ML estimates for materials that may not exist (not first-principles results):

O7 Sb1 Y3 [P2$_{1}$/c, no. 14], (010)-oriented surface
functional: ML-r2SCAN+rVV10
ionization energy: 5.7 eV

lead(II) oxide (001) covered by thallium(0001)
functional: ML-r2SCAN+rVV10 with HSE06 band edges
electron barrier: 0.6 eV